These calculated values have been blurred a little, so none is exact.

Applied to P63/mmc MoSe2(0001) on Fd-3m C(111), approximate r2SCAN+rVV10 with HSE06 band edges gives the VBO (MoSe$_{2}$ relative to C) as 1.58 eV.
The approximate r2SCAN+rVV10 with HSE06 band edges result for the VBO (Mg$_{2}$Ge relative to Ba$_{3}$V$_{2}$O$_{8}$) of Fm-3m Mg2Ge(110) on R-3m Ba3V2O8(01-12) is about 4.80 eV.
Within the approximate r2SCAN+rVV10 with HSE06 band edges approximation, the VBO (Sc$_{2}$Se$_{3}$ relative to SnS$_{2}$) for an orthorhombic Sc$_{2}$Se$_{3}$(001)/trigonal SnS$_{2}$(0001) heterostructure takes the value about 1.99 eV.
With approximate r2SCAN+rVV10 with HSE06 band edges, the VBO (Cs$_{2}$SnCl$_{6}$ relative to InSe) for a cubic Cs$_{2}$SnCl$_{6}$(111)/InSe(0001) [P6$_{3}$/mmc] heterostructure is about -2.21 eV.
For a rhombohedral SrZrN$_{2}$(10$\bar{1}$4)/cubic GeTe(110) heterostructure, the VBO (SrZrN$_{2}$ relative to GeTe) at the approximate r2SCAN+rVV10 with HSE06 band edges level of theory is about -1.4 eV.
At the approximate r2SCAN+rVV10 with HSE06 band edges level, the VBO (As$_{2}$Te$_{3}$ relative to SnSb$_{2}$Te$_{4}$) for a monoclinic As$_{2}$Te$_{3}$(001)/rhombohedral SnSb$_{2}$Te$_{4}$(0001) heterostructure is about -0.08 eV.
The VBO (Sb$_{2}$S$_{3}$ relative to ZrCoBi) that approximate r2SCAN+rVV10 with HSE06 band edges assigns to an orthorhombic Sb$_{2}$S$_{3}$(100)/half-Heusler ZrCoBi(110) heterostructure is about -0.62 eV.
